Machine-learning estimates, not calculations

A single B atom replacing Al immediately neighbouring a single As atom replacing N in wurtzite AlN in P63mc was studied in surrogate HSE06, where its association energy for As_N(0) + B_Al(0) → As_N–B_Al(0) equals 1.19 eV. Within ML-HSE06, Ag on Zr's site next to F on O's site in monoclinic ZrO2 in P21/c is found to have a reaction energy gain for Ag_Zr(-1) + F_O(+1) → Ag_Zr–F_O(0) of 0.77 eV. Within estimated HSE06, tin substituting for hafnium beside selenium replacing an oxygen atom in monoclinic HfO2 in P21/c is found to have a neutral binding energy of 0.61 eV. A complex of the Li-on-Zn substitution and Re substituting for Ga at nearest-neighbour separation in InGaZnO4 in P2/m (an ordered alloy) was studied in ML-predicted HSE06, where its energy released by the reaction Li_Zn(-1) + Re_Ga(+4) → Li_Zn–Re_Ga(+3) equals 1.41 eV. A nearest-neighbor pair of substitutional P on the Si sublattice and substitutional B on the Ge sublattice in zinc-blende SiGe (an ordered alloy) was studied in estimated HSE06, where its equilibrium binding energy at the valence band's top equals 0.23 eV. The nearest-neighbour configuration of Ba on the Ga sublattice and Te substituting for As in zinc-blende GaAs was studied in surrogate HSE06, where its pair binding energy at total charge 0 equals 0.45 eV. Within ML-estimated HSE06, a complex of a vacancy on the silicon site and a K_i interstitial in 4H-SiC is found to have a complex binding energy, v_Si(0) + K_i(+1) → v_Si–K_i(+1) of 1.06 eV. Within ML-predicted HSE06, P on Zn's site next to interstitial H in wurtzite ZnO is found to have a binding energy (Fermi level at the valence band's top) of -1.08 eV. Within ML-HSE06, N occupying one O site paired with substitutional Si on the O site at nearest-neighbour distance in alpha-quartz SiO2 in P3221 is found to have a binding energy when E_F lies at the conduction band's bottom of -0.87 eV. The nearest-neighbour configuration of the Hf-on-Ti substitution and the Be-on-Ti substitution in tetragonal SrTiO3 was studied in ML-predicted HSE06, where its energy released by the reaction Be_Ti(0) + Hf_Ti(0) → Be_Ti–Hf_Ti(0) equals 0.1 eV. Within ML-estimated HSE06, an extra Al atom between lattice sites directly beside C on the Al sublattice in α-Al2O3 is found to have a binding energy of the neutral pair of 9.74 eV. Within ML-HSE06, a complex of substitutional carbon on the oxygen sublattice and phosphorus in place of one oxygen atom in sinoite (Si2N2O) is found to have a binding energy (positive if they attract) (C_O(-1) + P_O(-1) → C_O–P_O(-2)) of -0.19 eV. In on Zr's site next to Re on Zr's site in HfZrO4 in Pc (an ordered alloy) was studied in ML-predicted HSE06, where its binding energy (positive if they attract) (In_Zr(-1) + Re_Zr(-4) → In_Zr–Re_Zr(-5)) equals -0.35 eV. An empty O lattice site and the Si-on-Ti substitution on neighbouring sites in anatase (TiO2) was studied in surrogate HSE06, where its equilibrium binding energy at the conduction band's bottom equals 0.28 eV. Ag at a site normally held by Si directly beside one C atom in place of a host Si atom in beta-Si3N4 was studied in ML-predicted HSE06, where its pair binding energy for a Fermi level at mid-gap equals 1.1 eV. Within estimated HSE06, the Ge_Ga-La_Ga pair in wurtzite GaN is found to have a binding energy (positive if they attract) (Ge_Ga(+1) + La_Ga(0) → Ge_Ga–La_Ga(+1)) of 0.11 eV. A Be_Cd substitution next to niobium replacing a cadmium atom in zinc-blende CdTe was studied in ML-estimated HSE06, where its binding energy for Be_Cd(0) + Nb_Cd(0) → Be_Cd–Nb_Cd(0) equals 0.02 eV. Within surrogate HSE06, interstitial beryllium paired with a Co_i interstitial in monoclinic Ga2O3 is found to have a binding energy associated with Be_i(0) + Co_i(+1) → Be_i–Co_i(+1) of 0.28 eV. Within ML-predicted HSE06, interstitial Fe next to interstitial N in diamond cubic Si in Fd-3m is found to have a binding energy (positive if they attract) (Fe_i(0) + N_i(0) → Fe_i–N_i(0)) of 1.46 eV. One Ti atom in place of a host Si atom adjacent to the In-on-Si substitution in zircon, ZrSiO4 was studied in estimated HSE06, where its stabilization energy of the pair in In_Si(0) + Ti_Si(0) → In_Si–Ti_Si(0) equals 0.12 eV. Within ML-estimated HSE06, substitutional In on the Be sublattice paired with O at a Be site in wurtzite BeO in P63mc is found to have a pair binding energy at total charge -5 of 1.37 eV. Within ML-predicted HSE06, the Sn_B-N_i pair in h-BN is found to have an energy lowering upon pairing, Sn_B(0) + N_i(-1) → Sn_B–N_i(-1) of 2.56 eV. Within estimated HSE06, a complex of one Nb atom in place of a host Mo atom and F on the S sublattice at nearest-neighbour separation in bulk 2H-MoS2 is found to have a neutral-state association energy of 1.35 eV. Within estimated HSE06, the complex formed by B replacing Ca and vanadium at an interstitial site in alpha-CaF2 is found to have a binding energy (energy released on pairing) for (B_{Ca}–vanadium_{i})^{•} from B_{Ca}^{•} + vanadium_{i}^{×} of 2.22 eV.